| Crystal | Method | Remark | φBn [eV] |
|---|---|---|---|
| Sc₂C(0001)/LaSF(001) stack | ML-r2SCAN+rVV10 with HSE06 band edges | this method failed a lab check | -0.45 |
| MgB₂(101̄0)/RbErO₂(101̄4) stack | ML-r2SCAN+rVV10 with HSE06 band edges | this method failed a lab check; 4f levels left out | 1.83 |
| C2/m Ni3Sn4(001) on P42/mnm MnF2(100) | ML-r2SCAN+rVV10 with HSE06 band edges | this method failed a lab check | 2.40 |
| I4/mcm Ir3Si(001) on Pnma Sr3GeO(010) | ML-r2SCAN+rVV10 with HSE06 band edges | this method failed a lab check | 0.99 |
| HfN(100)/AgLaOS(102) stack | ML-r2SCAN+rVV10 with HSE06 band edges | this method failed a lab check | 0.00 |
| Cr(111)/monoclinic Li₃NbO₄(001) stack | ML-r2SCAN+rVV10 with HSE06 band edges | this method failed a lab check | 1.14 |
| P6222 TaGe2(0001) on Pnma Sr2Sn(100) | ML-r2SCAN+rVV10 with HSE06 band edges | this method failed a lab check | 0.23 |
| Cd(0001)/MoSe₂(0001) stack | ML-r2SCAN+rVV10 with HSE06 band edges | this method failed a lab check | 0.36 |
| NiTe₂(0001)/SiC₂N₄(100) stack | ML-r2SCAN+rVV10 with HSE06 band edges | this method failed a lab check | 3.33 |
| V₂AlC(0001)/LaTaO₄(100) stack, coincidence cell 3 | ML-r2SCAN+rVV10 with HSE06 band edges | this method failed a lab check | 0.33 |
| Pt(111)/LiB₃O₅(100) stack | ML-r2SCAN+rVV10 with HSE06 band edges | this method failed a lab check | 4.17 |
| Cu(110)/BeO₂H₂(011) stack | ML-r2SCAN+rVV10 with HSE06 band edges | this method failed a lab check | 2.44 |
| Ag(110)/Ca₄Bi₂O(001) stack | ML-r2SCAN+rVV10 with HSE06 band edges | this method failed a lab check | 0.61 |
| Ho(101̄0)/MgO(100) stack | ML-r2SCAN+rVV10 with HSE06 band edges | this method failed a lab check; 4f levels left out | 1.84 |
| Ca(111)/InN(0001)A stack | ML-r2SCAN+rVV10 with HSE06 band edges | this method failed a lab check | -0.60 |
| HfGe₂(001)/TiO₂(100) (P4₂/mnm) stack | ML-r2SCAN+rVV10 with HSE06 band edges | this method failed a lab check | 0.44 |
| CoPt(101)/trigonal GeO₂(101̄0) stack | ML-r2SCAN+rVV10 with HSE06 band edges | this method failed a lab check | 1.92 |
| Fe₃Si(110)/CaWO₄(001) stack | ML-r2SCAN+rVV10 with HSE06 band edges | this method failed a lab check | 1.11 |
| TaN(101̄0) (P6̄m2)/Sr₂SnS₄(010) stack | ML-r2SCAN+rVV10 with HSE06 band edges | this method failed a lab check | 2.61 |
| Pm-3m NdHg(100) on Pm-3m Sr3PN(100) | ML-r2SCAN+rVV10 with HSE06 band edges | this method failed a lab check; 4f levels left out | 0.34 |
| Pm-3m ScAl3(110) on Pnma SrHfO3(010) | ML-r2SCAN+rVV10 with HSE06 band edges | this method failed a lab check | 1.45 |
| CoGa(110)/Gd₂Ti₂O₇(100) stack | ML-r2SCAN+rVV10 with HSE06 band edges | this method failed a lab check; 4f levels left out | 1.11 |
| Nb(100)/BaS(100) stack | ML-r2SCAN+rVV10 with HSE06 band edges | this method failed a lab check | 0.16 |
| P63/mmc Nb2GaC(0001) on P6/mmm Li3N(10-10) | ML-r2SCAN+rVV10 with HSE06 band edges | this method failed a lab check | 0.09 |